Surrogate-model predictions

1. rhombohedral As(0001) on top of tetragonal TiAl$_3$(101): ML-r2SCAN+rVV10 work per unit area to separate the interface into two free surfaces 1.85 J m⁻²
2. cubic CoAl(110) on top of hexagonal Hf$_5$Ge$_3$(10-10): ML-r2SCAN+rVV10 work per unit area to separate the interface into two free surfaces 4.07 J m⁻²
3. orthorhombic TaNi$_3$(010) on top of cementite-type Cr$_3$C(010): ML-r2SCAN+rVV10 work per unit area to separate the interface into two free surfaces 6.01 J m⁻²
4. Im-3m Mo(100) on Pm-3m Ba3SnO(111): ML-r2SCAN+rVV10 work per unit area to separate the interface into two free surfaces 2 J m⁻²
5. tetragonal Nb$_{21}$S$_8$(100) on top of PbFCl-type BaHBr(001): ML-r2SCAN+rVV10 (remark: this method failed a lab check: work of separation) work per unit area to separate the interface into two free surfaces 0.61 J m⁻²
6. bcc Nb(111) on top of rhombohedral RbLuSe$_2$(10-14): ML-r2SCAN+rVV10 (remark: this method failed a lab check: work of separation) work per unit area to separate the interface into two free surfaces 1.25 J m⁻²
7. bcc Mo(100) on top of rhombohedral Ba$_2$BiSbO$_6$(01-12): ML-r2SCAN+rVV10 (remark: this method failed a lab check: work of separation) work per unit area to separate the interface into two free surfaces 1.14 J m⁻²
8. tetragonal Hf$_2$Si(211) on top of rhombohedral RbSmSe$_2$(10-14): ML-r2SCAN+rVV10 (remark: this method failed a lab check: work of separation) work per unit area to separate the interface into two free surfaces 1.33 J m⁻²
9. hexagonal Be(0001) on top of rhombohedral Bi(0001): ML-r2SCAN+rVV10 work per unit area to separate the interface into two free surfaces 0.74 J m⁻²
10. hexagonal AuSn(10-10) on top of hexagonal Ru(10-10): ML-r2SCAN+rVV10 work per unit area to separate the interface into two free surfaces 3.06 J m⁻²
11. P6/mmm TaB2(0001) on P-31m Ta2N(0001): ML-r2SCAN+rVV10 work per unit area to separate the interface into two free surfaces 7.84 J m⁻²
12. cubic SrTiO$_3$(110) on top of orthorhombic PtO$_2$(100): ML-r2SCAN+rVV10 work per unit area to separate the interface into two free surfaces 2.11 J m⁻²
13. pyrochlore Bi$_2$Ru$_2$O$_7$(100) on top of monoclinic BiVO$_4$(010): ML-r2SCAN+rVV10 (remark: this method failed a lab check: work of separation) work per unit area to separate the interface into two free surfaces 1.1 J m⁻²
14. monoclinic LaNbO$_4$(010) on top of ferroelectric orthorhombic ZrO$_2$(210): ML-r2SCAN+rVV10 work per unit area to separate the interface into two free surfaces 1.86 J m⁻²
15. fcc Cu(110) on top of D03 Fe$_3$Al(110): ML-r2SCAN+rVV10 work per unit area to separate the interface into two free surfaces 3.5 J m⁻²
16. cubic TiC(100) on top of rutile RuO$_2$(110): ML-r2SCAN+rVV10 work per unit area to separate the interface into two free surfaces 3.06 J m⁻²